Machine-learning estimates, not calculations

Formula & Space group & Case & Method & Result \\
\hline
GaN & - & interstitial Mn in the +4 charge state, wurtzite & surrogate r2SCAN & energy barrier for diffusion (excluding formation) 1.74 eV \\
alpha-quartz SiO2 & P3221 & substitutional Y on the Si sublattice beside a Hf_Si substitution & ML-estimated HSE06 & binding energy (positive if they attract) (between neutral defects) 0.43 eV \\